Output of a DFT surrogate for known or invented materials (not calculations)

Task: estimate the ML-r2SCAN+rVV10 with HSE06 band edges result for TlSbTe2(0001) [R-3m] with a CaO(100) [Fm-3m] overlayer.
Answer: valence band offset Ev(CaO) − Ev(TlSbTe2) -1.89 eV

Q: What does ML-r2SCAN+rVV10 give for a film of Sn(100) [I41/amd] on HfS2(0001) [P-3m1] (remark: this method failed a lab check)?
A: The work of interfacial separation is 0.38 J/m^2.

Task: estimate the ML-rev-vdW-DF2 result for Cs2SrTiSe5 (cesium strontium titanium selenide) (P212121).
Answer: ΔHf -1.35 eV/atom

Q: What does ML-r²SCAN give for the (110) surface of KNbSCl4 (P4/n)?
A: The IP is 7.04 eV.

Task: estimate the ML-HSE06+SOC result for the In0.1875Al0.0625Ga0.75As/AlxGa1−xAs (x = 0.8125) heterojunction, strained to In0.8125Al0.1875As (001) (remark: this method failed a lab check).
Answer: valence band offset Ev(In0.1875Al0.0625Ga0.75As) − Ev(Al0.8125Ga0.1875As) 0.35 eV

Q: What does ML-r2SCAN with HSE06 band edges give for a film of Er2Pt on β-Ga2O3(010) (remark: this method failed a lab check; 4f levels left out)?
A: The n-type SBH is 0.05 eV.

Q: What does ML-r2SCAN+rVV10 give for a film of Os(0001) on MoB2(10−14) (remark: this method failed a lab check)?
A: The work of separation (WoS) is 4.35 J/m^2.

Q: What does ML-r2SCAN with hybrid band edges give for a-Si0.8Al0.2O1.9/4H-SiC (remark: a learned potential made the glass; this method failed a lab check)?
A: The conduction band offset (Si0.8Al0.2O1.9 minus 4H-SiC) is 2.57 eV.

Q: What does ML-r2SCAN+rVV10 with HSE06 band edges give for N on P's site in GeP2 (Pbam) (in the growth that favours it most) (remark: further charges may be stable)?
A: The defect formation energy at mid-gap is 1.43 eV.

Q: What does ML-r2SCAN+rVV10 give for Mn4Nb6Sn3Se18 (manganese niobium tin selenide) (R-3m)?
A: The incompressibility is 48.6 GPa.

Q: What does ML-r²SCAN give for Pd deposited on a-HfSiO4 (remark: a learned potential made the glass)?
A: The work of separation W_sep without relaxation is 0.70 J/m^2.

Q: What does ML-optB86b-vdW give for S3Sb7Sc13SeTe7 (Pm)?
A: The ΔHf is -1.26 eV/atom.